Ca3O14SbSc3Si2 [P321] by ML-r2SCAN meta-GGA → largest squared thickness coupling factor 0.93 %
Ag2CaGeS4 [I-42m] by ML-r2SCAN meta-GGA → largest squared thickness coupling factor 4.72 %
CdF6FeLi [P321] by ML-r2SCAN+U and HSE06 → largest squared thickness coupling factor 0.13 %
Ba4Ca3F14 [P-62m] by ML-r2SCAN meta-GGA → largest squared thickness coupling factor 1.83 %
AlGd3MnS7 [P6_3] by ML-r2SCAN and HSE06 → largest squared thickness coupling factor 8.93 %
calcium borophosphate [P3_221] by ML-r2SCAN meta-GGA → largest squared thickness coupling factor 0.31 %
BeSnAsP [I212121] by ML-r2SCAN meta-GGA → largest squared thickness coupling factor 0.00 %
LaO24Y15 [C2] by ML-r2SCAN and HSE06 → largest squared thickness coupling factor 0.06 %
LaMnNiO6Sn [Pc] by ML-r2SCAN+U and HSE06 → largest squared thickness coupling factor 1.30 %
CaO16Ta6 [Fdd2] by ML-r2SCAN meta-GGA → largest squared thickness coupling factor 0.15 %
BiCl2NaO4S [P2_12_12_1] by ML-r2SCAN meta-GGA → largest squared thickness coupling factor 0.44 %
CdGa2Se4 [I-4] by ML-r2SCAN+rVV10 and r2SCAN → largest squared thickness coupling factor 0.70 %
As8Ga2HgPr2Si [I-42m] by ML-r2SCAN meta-GGA → largest squared thickness coupling factor 0.75 %
Cu2MgO2S2Si [Fmm2] by ML-r2SCAN meta-GGA → largest squared thickness coupling factor 3.58 %
ZnB2Te4 [Pc] by ML-r2SCAN+rVV10 and r2SCAN → largest squared thickness coupling factor 0.42 %
Be5SeS4 [P1] by ML-r2SCAN meta-GGA → largest squared thickness coupling factor 0.57 %
Ag2H2S3Se [C2] by ML-r2SCAN+rVV10 and r2SCAN → largest squared thickness coupling factor 2.88 %
O24PrY15 [C2] by ML-r2SCAN meta-GGA → largest squared thickness coupling factor 0.06 %
CrSSe [P2_13] by ML-r2SCAN and HSE06 → largest squared thickness coupling factor 0.09 %
HgO3Zn2 [P3] by ML-r2SCAN meta-GGA → largest squared thickness coupling factor 4.54 %
BaCCdF4Fe2Se2 [P4mm] by ML-r2SCAN meta-GGA → largest squared thickness coupling factor 0.58 %
AlCu2GaO2S2 [C2] by ML-r2SCAN meta-GGA → largest squared thickness coupling factor 0.78 %
BaCaLi4O8 [Imm2] by ML-r2SCAN meta-GGA → largest squared thickness coupling factor 1.01 %
Mg19Te15Se4 [I222] by ML-r2SCAN meta-GGA → largest squared thickness coupling factor 0.52 %
Ag2Ba2O11Tb2Y2 [Ama2] by ML-r2SCAN meta-GGA → largest squared thickness coupling factor 0.26 %
AgCaF6Tl [P4_2nm] by ML-r2SCAN meta-GGA → largest squared thickness coupling factor 0.07 %
Cd3N6Pt2S [I-42d] by ML-r2SCAN meta-GGA → largest squared thickness coupling factor 0.39 %
Ca2CrN4Zn [I-42m] by ML-r2SCAN meta-GGA → largest squared thickness coupling factor 4.93 %
BeZnHf2As4 [I-4] by ML-r2SCAN meta-GGA → largest squared thickness coupling factor 0.12 %
AsMgPSi [Cc] by ML-r2SCAN meta-GGA → largest squared thickness coupling factor 0.40 %
AmF6FeLi [P321] by ML-r2SCAN+U and HSE06 → largest squared thickness coupling factor 0.17 %